Crystal, Symmetry, Case, Method, Remark, IP [eV]
orthorhombic BiCuPdTe3, "P212121, #19", "(011) surface plane, from the bulk band edges", ML-DFT-HSE06, -, 5.13
monoclinic N7O4Si9, "P21, #4", "(001) surface plane, from the bulk band edges", ML-DFT-HSE06, -, 6.07
tetragonal CoIn2S4, "I-4, #82", "(001) surface plane, from the bulk band edges", ML-DFT-r2SCAN, -, 6.11
marrite (AgAsPbS3), -, "(001) surface plane, from the bulk band edges", ML-DFT-HSE06, -, 5.61
Bi23GaGe2O40, P1, "(10-1) surface, from the bulk band edges", ML-DFT-HSE06, -, 5.81
cubic gallium antimonide, "F-43m, #216", "(110) surface plane, from the bulk band edges", ML-DFT-r2SCAN, -, 4.65
AsO2, P-1, "(1-10) surface, from the bulk band edges", ML-DFT-r2SCAN, -, 7.43
orthorhombic Cd2S3Zn, "Cmc21, #36", "(021) surface plane, from the bulk band edges", ML-DFT-HSE06, -, 6.74
AcLa3Se6O24, Pa-3, "(110) surface, from the bulk band edges", ML-DFT-HSE06, -, 9.21
orthorhombic F2Fe2NiO3, "Cccm, #66", "(110) surface plane, from the bulk band edges", ML-r2SCAN+U, -, 6.74
orthorhombic BiInSe3, "Pnma, #62", "(102) surface plane, from the bulk band edges", ML-DFT-HSE06, -, 6.04
triclinic Bi4Nb2O11, "P-1, #2", "(001) surface plane, from the bulk band edges", ML-DFT-r2SCAN, -, 6.56
BaCuO2, Cmcm, "(110) surface, from the bulk band edges", ML-r2SCAN+U, -, 2.93
triclinic DyNi2O11PtW2, "P-1, #2", "(111) surface plane, from the bulk band edges", ML-DFT-HSE06, 4f levels left out, 6.72
hexagonal MoO9SbY3, "P63, #173", "(11-20) surface plane, from the bulk band edges", ML-DFT-HSE06, -, 5.07
K6Lu2VS8, R-3m, "(10-11) surface, from the bulk band edges", ML-DFT-HSE06, -, 4.38